# Approximate values from a learned model for possibly hypothetical materials (not first-principles results)

Crystal, Symmetry, System, Functional, Remark, Defect formation energy at the valence band maximum (q = -1) [eV]
MgGeSb2, "I-42d, No. 122", "substitutional W on the Ge site (WGe), at the allowed chemical potentials that minimize its formation energy", ML-r2SCAN+rVV10 with HSE06 band edges, further charges may be stable, 3.61
TaRhSr4O8, "Cmmm, No. 65", "substitutional F on the O site (FO), at the allowed chemical potentials that minimize its formation energy", ML-r2SCAN with HSE06 band edges, further charges may be stable, 4.21
SrBa2O3, "Immm, No. 71", "H in an interstitial position (H_i), at the allowed chemical potentials that minimize its formation energy", ML-r2SCAN with HSE06 band edges, further charges may be stable, 4.28
Ga5AgS8, "F-43m, No. 216", "S self-interstitial (S_i), at the allowed chemical potentials that minimize its formation energy", ML-r2SCAN with HSE06 band edges, further charges may be stable, 3.86
MgCdS2, "Pmc21, No. 26", "substitutional Bi on the S site (BiS), at the allowed chemical potentials that minimize its formation energy", ML-r2SCAN with HSE06 band edges, further charges may be stable, 4.45
Sn3In4O12, "P1, No. 1", "substitutional Mg on the In site (MgIn), at the allowed chemical potentials that minimize its formation energy", ML-r2SCAN with HSE06 band edges, further charges may be stable, 2.88
MgCdSi2P4, I-4, "interstitial H, in the growth that favours it most", ML-r2SCAN with HSE06 band edges, further charges may be stable, 3.44
Al2La4O9, "P21/c, No. 14", "H in an interstitial position (H_i), at the allowed chemical potentials that minimize its formation energy", ML-r2SCAN with HSE06 band edges, further charges may be stable, 5.06